Estimates, from a fitted model

Columns: ML-estimated enthalpy of formation from the elements [eV per atom]; ML-estimated isotropic shear modulus [GPa]; ML-estimated Debye characteristic temperature [kelvin]; ML-estimated volume per atom [Å³ per atom]; ML-estimated heat conductivity [W/mK]
Ti3N4 = -1.55 150 768 9.56 7.1
NaBrO2F2 = -1.10 12 253 15.37 1.1
Mn0.94P0.968Rh0.06 = -0.53 100 561 12.62 7.0
SrPdF7 = -2.32 17 260 13.55 1.5
SrCo2 = 0.11 25 237 18.01 13
Ta2Ti3 = -0.02 29 198 17.72 12
TmFO = -4.23 74 401 12.67 5.4
Ho2S3O12 = -2.40 26 348 14.57 2.8
BaS3O10 = -1.84 12 261 14.27 1.4
SeMo2 = -0.27 44 280 17.02 9
ErTeF = -2.78 29 225 22.6 2.7
CaFe(SeO3)2 = -1.67 27 340 14.05 2.5
V4O5 (space group P4_2/nmc) = -2.46 90 601 9.75 7.7
NdHSe = -1.61 53 321 18.41 3.2
HoO = -3.12 90 361 13.78 25
Rh0.9Ru0.1 = 0.00 150 462 13.76 90
SbF5 = -2.26 14 234 15.06 2.6
TaSn1.98Ge0.02 = -0.13 51 240 22.0 6.3
Ba2VGaGe3 = -0.54 31 240 25.4 1.1
CuN2 = 0.54 32 380 10.69 6.8
SbAl2 = -0.06 23 263 22.3 48
SmAs3OF16 = -2.63 10 212 14.79 1.3
Ta5W2 = -0.05 80 282 17.40 47
Ce5Sb3 = -1.06 30 196 31.0 1.7